# Neural-network predictions for materials that may not exist (not calculations)

ML-r2SCAN with HSE06's shift run on glassy Bi₀.₂₅As₀.₃₅Se₀.₄ (remark: a learned potential made the glass; this method failed a lab check) finished: predicted E_Tauc = 1.11 eV
ML-r2SCAN+rVV10 run on TiHgTeO₆ (P312) finished: predicted band gap = 1.69 eV
ML-r2SCAN meta-GGA run on Ca2CdZn3P4 (C2/m) finished: G-modulus = 39.1 GPa
ML-r2SCAN+rVV10 run on cubic ZrC(100) covered by cubic BaSnO₃(100) (remark: this method failed a lab check) finished: W_sep = 2.24 J/m^2
ML-r2SCAN meta-GGA run on NbMoH (Cmcm), (151) surface finished: surface energy per unit area = 2.50 J/m^2
ML-r2SCAN with HSE06 band edges run on hafnia (Pnma), Br_{O}, optimal growth conditions for forming the defect (remark: further charges may be stable) finished: defect formation energy E^f for a mid-gap Fermi level = 2.71 eV
ML-r2SCAN meta-GGA run on Al₂Ca₅As₆ (Pbam) finished: G-modulus = 37.5 GPa
ML-r2SCAN meta-GGA run on NbNiSr₂O₆ (I4/m) finished: predicted band gap = 0.00 eV